Q: What does ML-r²SCAN+U give for BiTi$_2$O$_5$ in No. 123?
A: The DOS-weighted average phonon frequency ω$_{av}$ is 329 1/cm.

Q: What does ML-DFT (r2SCAN) give for RuHgSrO5 in P63/m?
A: The DOS-weighted average phonon frequency ω$_{av}$ is 309 1/cm.

Task: estimate the ML-DFT (r2SCAN) result for Ti$_4$AlVCr$_3$Si$_{12}$C in No. 6.
Answer: stiffness coefficient c$_{11}$ 342 GPa

Task: estimate the ML-r²SCAN+rVV10 result for the In$_2$S$_3$(001) [I4$_1$/amd]/SnS$_2$(0001) [P$\bar{3}$m1] interface.
Answer: shortest distance across the interface 3.07 Å

Q: What does ML-DFT (r2SCAN) give for CaCuIn$_3$ in No. 107?
A: The σ$_{abs}$/V for a small spherical nanoparticle in water at λ = 700–1350 nm is 5.68 μm²/μm³.

Q: What does ML-DFT (r2SCAN) give for Sn$_2$Bi$_2$PdPtRh$_2$ in No. 216?
A: The imaginary part of the dielectric function at 633 nm is 17.0.

Task: estimate the ML-r²SCAN+U shifted to the HSE06 gap result for Sr$_4$FeWO$_8$ in No. 12.
Answer: energy at which direct absorption first reaches 1 per micrometre 2.41 eV

Task: estimate the ML-DFT (r2SCAN) result for AgTmTe2 in P3m1.
Answer: DOS-weighted average phonon frequency ω$_{av}$ 92 1/cm

Q: What does ML-DFT (r2SCAN) give for ordered ScGa$_{0.5}$Al$_{0.5}$ in No. 123?
A: The light transmittance τ$_v$ of a 10 nm layer is 17.8 %.

Q: What does ML-DD-r²SCANH with spin-orbit coupling give for Cu$_2$Mn$_3$S$_4$ in No. 137?
A: The difference between the lowest direct and fundamental band gaps (E$_{dir}$ − E$_g$) in DD-r2SCANH is 0.038 eV.

Q: What does ML-DFT (r2SCAN) give for KNaBaGa$_2$O$_2$N$_2$ in No. 10?
A: The V/N is 15.6 Å³/atom.

Q: What does ML-DFT (r2SCAN) give for MgRu$_6$S$_4$ in No. 187?
A: The B/G is 2.41.

Task: estimate the ML-DFT (r2SCAN) result for EuPdSb in P213.
Answer: real permittivity ε′ at 633 nm 6.6

Q: What does ML-DFT (r2SCAN) give for HfFe6Si6 in P6/mmm?
A: The maximum local spin magnetic moment μ$_{spin}$ within a sphere is 2.17 μB.

Task: estimate the ML-DFT (r2SCAN) result for Zr$_2$Mg$_3$Co in No. 166.
Answer: net magnetic moment μ 0.001 μB per atom

Q: What does ML-r²SCAN+U give for Ra$_2$UTiO$_6$ in No. 139?
A: The V/N is 15.5 Å³/atom.